Within ML-HSE06, the (011) surface of Rb2CsNbS4 (Fddd) (from the bulk band edges) is found to have a valence band maximum below the vacuum level of 5.0 eV.

SnAg<sub>16</sub>TiS<sub>12</sub> (Pmma) was studied in ML-r2SCAN, where its hole eff. mass equals 1.3 m₀.

Ti2Cd2B3 (P4/nmm) was studied in ML-r2SCAN+rVV10, where its ΔH<sub>f</sub> equals -0.7 eV/atom.

Within an ML model of the study of a defect (r2SCAN, against HSE06's band edges), interstitial lithium (Li<sub>i</sub>) in antifluorite Mg<sub>2</sub>C (remark: further charges may be stable) is found to have a defect formation enthalpy at mid-gap E<sub>F</sub> under the growth conditions most favourable to the defect of 0.9 eV.